Learned estimates of DFT results for real and hypothetical materials

compound, space group, case, method, remark, result
AgCaF6La, "P-6, No. 174", -, ML-DFT (r2SCAN), -, mean electron effective mass 0.69 electron masses
Hf2P6Rb4Se18, "P-1, No. 2", hafnium monovacancy (VHf), ML-r2SCAN+rVV10 with HSE06 band edges, further charges may be stable, transition level above valence band (0/-1) 1.09 eV
MgSTeZn, "P3m1, No. 156", (11-20) surface, ML-r2SCAN+rVV10, -, ionization potential 5.71 eV
Hf3AlN(001) [Cmcm] on strontium carbonate (101) [Pnma], -, -, ML-r2SCAN+rVV10, this method failed a lab check, work of separation 0.95 J/m²